Estimates, from a fitted model

# ML-estimated band-gap energy [eV]; ML-estimated enthalpy of formation [eV atom⁻¹]; ML-estimated Debye temperature [K]; ML-estimated Young's modulus [GPa]; ML-estimated thermal conductivity k [W m⁻¹ K⁻¹]
La3CuSi0.8Ge0.2S7, 2.60 -1.8 300 87 1.0
TiTeO, 0.38 -2.0 250 63 5.2
Ge7.2Sn1.8Pb7S20, 1.87 -0.47 200 41.3 0.56
bismuth aluminum bromide (Bi0.8Al0.2Br3), 2.51 -0.8 110 16.2 0.36
Mg7Bi4Se13, 1.12 -0.9 230 61 0.9
barium copper tin telluride (BaCu2SnTe4), 0.85 -0.64 180 44.2 0.9
Sn2NiSO8, 3.61 -1.7 420 124 5.5
SeI4, 1.20 0.03 100 13.9 0.62
rubidium lithium zinc sulfide (RbLiZnS2), 3.76 -1.3 300 55 1.8
CsEuS1.5Se0.5, 1.75 -1.9 180 42.4 1.4
Na4Ge3Se14, 2.03 -0.55 180 24.1 1.0
BaTm2Si4O12, 6.86 -3.5 450 134 2.1
Ba4Fe2I5Se4, 1.79 -1.6 160 34.0 0.77
orthorhombic La3BrO4 [Cmcm], 5.23 -3.6 310 101 3.4
vanadium tungsten selenide (V0.04W0.96Se2), 1.51 -0.62 230 86 21
Sr6La2Ga6TeO17, 3.75 -2.8 370 104 1.7